Surrogate-model predictions

Q: What does ML-predicted HSE06 give for the nearest-neighbour configuration of one Zr atom in place of a host Ga atom and Li substituting for Ga in wurtzite GaN (P63mc)?
A: The complex binding energy with E_F at the valence band's top is 0.23 eV.

Q: What does estimated HSE06 give for a nearest-neighbor pair of an extra, interstitial F atom and an As atom occupying an O site in wurtzite BeO (P63mc)?
A: The charge-conserving binding energy for As_O(-1) + F_i(-1) → As_O–F_i(-2) is 0.14 eV.

Task: estimate the surrogate r2SCAN result for the +4 state of the interstitial Cr atom in GeO2 (rutile).
Answer: migration enthalpy 1.45 eV

Task: estimate the ML-estimated HSE06 result for the Cr_i-H_i pair in rutile SnO2 (P42/mnm).
Answer: pair binding energy (Cr_i(0) + H_i(+1) → Cr_i–H_i(+1)) 0.54 eV

Task: estimate the ML-predicted HSE06 result for a complex of a missing Hf atom and an O atom at an interstitial site in HfO2 (Pca21) (remark: shallow levels aren't counted).
Answer: -2/-4 level relative to the VBM 2.31 eV

Q: What does estimated HSE06 give for a V_F vacancy paired with a Cr interstitial in fluorite CaF2 (remark: shallow levels aren't counted)?
A: The +3/+2 level relative to the VBM is 3.55 eV.

Task: estimate the ML-r2SCAN result for Ti on the Ge site paired with a Ge vacancy [0] in germanium.
Answer: rate-limiting migration barrier 1.39 eV

Task: estimate the surrogate HSE06 result for Ca on Cu's site next to interstitial Co in cuprite (Cu2O).
Answer: fixed-charge binding energy (q = 0) 1.05 eV